SrIn2S4 [I-4, tetragonal] / ML-r2SCAN+rVV10, without spin-orbit coupling, over all directions / average electron effective mass: 0.30 mₑ
NaBeTlCl4 [P2_12_12, orthorhombic] / ML-r2SCAN+rVV10 / average electron effective mass: 1.11 mₑ
Pb2OBr2 [Pnn2, orthorhombic] / ML-r2SCAN+rVV10 / average electron effective mass: 0.51 mₑ
Li3NpPd2ClF12 [P-1, triclinic] / ML-r2SCAN / average electron effective mass: 12.9 mₑ
Ni2Zr3S6 [R3] / ML-r2SCAN+rVV10 / average electron effective mass: 0.97 mₑ
SiAs2O7 [P2_1, monoclinic] / ML-r2SCAN+rVV10 / average electron effective mass: 0.52 mₑ
CaSn3Te4 [Pm, monoclinic] / ML-r2SCAN+rVV10 / average electron effective mass: 0.206 mₑ
BaV2O6 [C2, monoclinic] / ML-r2SCAN+U / average electron effective mass: 5.6 mₑ
Y2O2(SO4) [I41/acd] / ML-r2SCAN / average electron effective mass: 1.13 mₑ
TlAgHfF6 [P312, trigonal] / ML-r2SCAN / average electron effective mass: 0.77 mₑ
NaPbCoI5 [C2/c, monoclinic] / ML-r2SCAN+U+rVV10 / average electron effective mass: 9.2 mₑ
Cs14InH14Cl21F10 [Fmm2, orthorhombic] / ML-r2SCAN / average electron effective mass: 0.95 mₑ
SnSe3 [P-42_1m, tetragonal] / ML-r2SCAN+rVV10 / average electron effective mass: 0.33 mₑ
PbCuCrS3 [Cmcm, orthorhombic] / ML-r2SCAN / average electron effective mass: 1.25 mₑ
BaSO4 [Cmcm, orthorhombic] / ML-r2SCAN / average electron effective mass: 0.52 mₑ
RbCuZnCl5 [P23, cubic] / ML-r2SCAN+rVV10 / average electron effective mass: 20.4 mₑ
ZnGeTeO6 [P-31c] / ML-r2SCAN / average electron effective mass: 0.29 mₑ
Fr6Ba3Na10Zn3As10 [Pm, monoclinic] / ML-r2SCAN+rVV10 / average electron effective mass: 0.275 mₑ
C33H33Fe3MoS3As3 [R3, rhombohedral] / ML-r2SCAN+rVV10 / average electron effective mass: 10.3 mₑ
Ra6AsP2N [P2_1/c, monoclinic] / ML-r2SCAN+rVV10 / average electron effective mass: 0.252 mₑ
Ba6NaCdP3H2Cl4 [P-1, triclinic] / ML-r2SCAN+rVV10 / average electron effective mass: 0.93 mₑ
K12Se3SI3Cl [P1] / ML-r2SCAN / average electron effective mass: 0.39 mₑ
Rb2Hg2PdBr4Cl4 [C2/m] / ML-r2SCAN+rVV10 / average electron effective mass: 2.28 mₑ
Cs2SrH4 [Pnma, orthorhombic] / ML-r2SCAN / average electron effective mass: 0.87 mₑ
Na2PbHgF8 [I4/mmm, tetragonal] / ML-r2SCAN / average electron effective mass: 0.69 mₑ
YCuSn2P4S15 [Cm, monoclinic] / ML-r2SCAN+rVV10 / average electron effective mass: 0.84 mₑ
NbI2 [C2/m, monoclinic] / ML-r2SCAN+rVV10 / average electron effective mass: 1.91 mₑ
C14H12Tb2O4Sr [P-1, triclinic] / ML-r2SCAN+rVV10 / average electron effective mass: 4.5 mₑ
YCuS2 [P2_1/c, monoclinic] / ML-r2SCAN / average electron effective mass: 0.49 mₑ
Ba8HfSi7Hg4O28 [P2_1/m, monoclinic] / ML-r2SCAN / average electron effective mass: 0.70 mₑ
Ba2Ta4Se3S5 [Pm, monoclinic] / ML-r2SCAN+rVV10 / average electron effective mass: 0.70 mₑ
Na4Pb3O8 [R-3m] / ML-r2SCAN / average electron effective mass: 0.34 mₑ